Surrogate-model predictions

According to ML-HSE06 hybrid DFT, the zinc–sulfur complex (ZnMg–SO) in rock-salt magnesium oxide has a binding energy of the complex for (S_O–Zn_Mg)[2+] formed from S_O[+] + Zn_Mg[+] (energy cost of separating the pair) of 0.61 eV.
At the estimated HSE06 hybrid DFT level, vacancy-mediated scandium diffusion on the zinc sublattice in zinc-blende ZnTe (q=-1) shows a migration barrier of 1.37 eV.
At the surrogate HSE06 hybrid DFT level, W_i migration in polar orthorhombic hafnium oxide (q=+3) shows a migration barrier of 3.14 eV.
According to ML-HSE06 hybrid DFT, the silicon–niobium complex (SiN–NbAl) in wurtzite aluminum nitride (space group P63mc, No. 186) has a binding energy of the complex for neutral defects (energy cost of separating the pair) of 2.83 eV.
According to ML-HSE06 hybrid DFT, interstitial vanadium diffusion in ordered crystalline IGZO (q=+3) has a migration barrier of 1.17 eV.
According to surrogate HSE06 hybrid DFT, Si on As's site next to interstitial vanadium (V, which isn't a vacancy) in cubic BAs (space group F-43m) has a binding energy of the complex for neutral defects (energy cost of separating the pair) of 2.19 eV.
According to ML-predicted HSE06 hybrid DFT, the phosphorus–indium complex (PLa–InLa) in rhombohedral lanthanum aluminate has a binding energy of the complex for (In_La–P_La)[3+] formed from In_La[+] + P_La[2+] (energy cost of separating the pair) of 0.31 eV.
According to ML-HSE06 hybrid DFT, Mg migration by the interstitial mechanism in SiC (space group F-43m) (3C, charge 0) has a migration barrier of 2.08 eV.
At the ML-r2SCAN meta-GGA level, Fe_i migration in orthorhombic disilicon dinitride oxide (q=+1) shows a migration barrier of 0.46 eV.
At the ML-predicted HSE06 hybrid DFT level, the gallium–aluminum complex (GaP–AlIn) in ZB indium phosphide shows a binding energy of the complex for neutral defects (energy cost of separating the pair) of 0.22 eV.
According to estimated HSE06 hybrid DFT, K on Ga's site next to Li on Ga's site in β-Ga2O3 (space group C2/m) has a binding energy of the complex for neutral defects (energy cost of separating the pair) of 2.67 eV.
According to ML-HSE06 hybrid DFT, Y on Mo's site next to Zr on Mo's site in 2H-MoS2 (space group P63/mmc) has a binding energy of the complex for (Y_Mo–Zr_Mo)[-] formed from Y_Mo[-] + Zr_Mo[2-] + 2 h⁺ (energy cost of separating the pair) of 0.13 eV.